Neural-network predictions for real and hypothetical materials (not first-principles results)

## monoclinic MgTi₄Te₈ in #12
ML-r2SCAN+rVV10 results
predicted band gap: 0.00 eV